| crystal | symmetry | case | theory | remark | result |
|---|---|---|---|---|---|
| S9 Sb8 Se3 | P-1 | interstitial Na atom (Na(i)) | an ML model of the study of a defect (r2SCAN+rVV10, against HSE06's band edges) | further charges may be stable | mid-gap defect formation energy in the most favourable chemical-potential limit 0.67 eV |
| LiPaGe2S2N2 | Fm-3m | - | ML-HSE06 | - | predicted energy gap 1.35 eV |
| amorphous Al0.72Si0.2Hf0.08OxNy (N/(N+O) = 0.72) | - | - | ML-r2SCAN+rVV10 | a learned potential made the glass | Young's modulus 211 GPa |
| ZnCN2 | Cmc21 | (011) surface | ML-r2SCAN | - | ionization potential (IP) 5.93 eV |
| Rb2YSbSe2S2 | R-3m | Rb on Se's site | ML-HSE06 | further charges may be stable | trap level E_t − E_v (1+/0) 0.86 eV |
| Hf2 La1 Mg1 | P4mm | - | ML-r2SCAN | - | shear modulus 31.6 GPa |
| Bi2 Se5 Si1 | P-1 | (11-1) face, from the bulk band edges | ML-HSE06 | - | ionization potential (IP) 5.82 eV |
| R-3m RbSmO2(0001) on I4/mmm Bi2O2Se(103) | - | - | ML-r2SCAN+rVV10 with HSE06 band edges | 4f levels left out | ΔE_v (RbSmO2 relative to Bi2O2Se) 0.94 eV |